## Zr2LuC2N (space group P-3m1), (01-12) surface
ML-r2SCAN results
E_vac − EF: 3.60 eV